Machine-learning estimates, not calculations

Compound  Method  Remark  Interfacial work of separation [J/m^2]
tetragonal Y2BiO2(001) on top of hexagonal YB2(11-20)  estimated r2SCAN+rVV10  -  2.22
tetragonal Ti5Se4(100) on top of bcc Mo(100)  estimated r2SCAN+rVV10  -  2.7
AgMg(110) on a N-terminated Ta2N(0001) substrate  estimated r2SCAN+rVV10  this method has passed no lab check, and failed one on pairs that react  1.93
tetragonal BaS3(101) on top of cubic SrF2(111)  estimated r2SCAN+rVV10  -  0.38
Os(0001) on TiO2(110) (rutile structure)  estimated r2SCAN+rVV10  this method failed a lab check: a work of adhesion's change between two substrates  1.37
P63/mmc Zr2InN(0001) on Fd-3m Ag2MoO4(111)  estimated r2SCAN+rVV10  this method failed a lab check: work of separation  2.83
hexagonal MgB2(10-11) on top of cubic V3Si(100)  estimated r2SCAN+rVV10  -  3.43
hexagonal Nb3Se4(11-20) on top of monoclinic Nb2Se(001)  estimated r2SCAN+rVV10  -  0.61
Fm-3m Rh(110) on Fm-3m PtIn2(111)  estimated r2SCAN+rVV10  -  3.42
Cmcm CaAg(111) on P42/mnm SnO2(101)  estimated r2SCAN+rVV10  this method failed a lab check: work of separation  2.83
Im-3m K(111) on P-3m1 La2O3(0001)  estimated r2SCAN+rVV10  this method failed a lab check: work of separation  0.33
rhombohedral Ni3C(11-23) on top of cubic RuAl(100)  estimated r2SCAN+rVV10  -  4.83